Cs2ZnCr16SiO46 (space group P-1) by ML-hybrid DFT (HSE06) → predicted band gap 2.68 eV
MgGaAlSiN4 (space group Pc) by ML-hybrid DFT (HSE06) → predicted band gap 5.01 eV
Y3Sc21S16 (space group Fm-3m) by ML-hybrid DFT (HSE06) → predicted band gap 0.00 eV
La4RuW5O24 (space group P1) by ML-hybrid DFT (HSE06) → predicted band gap 2.70 eV
Li7AlNb2O10 (space group P2/c) by ML-hybrid DFT (HSE06) → predicted band gap 5.22 eV
Mg56SnSi7N48 (space group F222) by ML-hybrid DFT (HSE06) → predicted band gap 2.67 eV
Tl2TiTa2WO11 (space group C2/c) by ML-hybrid DFT (HSE06) → predicted band gap 2.87 eV
Ta6Nb2PdPt3S24 (space group R-3m) by ML-hybrid DFT (HSE06) → predicted band gap 0.00 eV
K3GeOF5 (space group P2_1) by ML-hybrid DFT (HSE06) → predicted band gap 6.01 eV
FrAgS2O6F4 (space group P-1) by ML-hybrid DFT (HSE06) → predicted band gap 2.40 eV
Pu2O2Cl5 (space group Cmmm) by ML-hybrid DFT (HSE06) → predicted band gap 0.00 eV
Li3GeV2O6 (space group C2/m) by ML-hybrid DFT (HSE06) → predicted band gap 1.61 eV
Ni3Al6Si2O16 (space group P1) by ML-hybrid DFT (HSE06) → predicted band gap 4.76 eV
Fr6Ba2CaI12 (space group R-3) by ML-hybrid DFT (HSE06) → predicted band gap 4.55 eV
Hf7PbO16 (space group P-1) by ML-hybrid DFT (HSE06) → predicted band gap 3.66 eV
CuGaGeSeS3 (space group Pc) by ML-hybrid DFT (HSE06) → predicted band gap 2.43 eV
Pb4MgSe5 (space group R-3m) by ML-hybrid DFT (HSE06) → predicted band gap 0.80 eV
Cr3MoW4O24 (space group P21/m) by ML-hybrid DFT (HSE06) → predicted band gap 2.61 eV
Cu2PtO3 (space group Cccm) by ML-hybrid DFT (HSE06) → predicted band gap 2.46 eV
C10H15AsO3 (space group P21) by ML-hybrid DFT (HSE06) → predicted band gap 5.31 eV
ErTaNi2Sn2 (space group Pmn2_1) by ML-hybrid DFT (HSE06) (remark: 4f levels left out) → predicted band gap 0.50 eV
ZrTi7N8 (space group Fm-3m) by ML-hybrid DFT (HSE06) → predicted band gap 0.00 eV
Rb8HBr4F3 (space group R-3m) by ML-hybrid DFT (HSE06) → predicted band gap 4.48 eV
Rb3La(PO4)2 (space group P-3m1) by ML-hybrid DFT (HSE06) → predicted band gap 6.45 eV